Estimates, from a fitted model

For each compound: ML-estimated bulk modulus [gigapascals]; ML-estimated melting point [K]; ML-estimated Debye temperature [K]
Y0.992La0.008As0.994V0.006O4, 141 1890 490
KPS3, 13.5 729 200
Pnma RhSi2P12, 82 1203 500
Si0.8Ge0.2O2, 45.6 1355 520
TaGa2Sn, 103 1155 280
Rb3Ca11Mn2F29, 68 1303 400
BaNi2Ga9, 77 973 290
Sm2AgSb3, 70 1545 230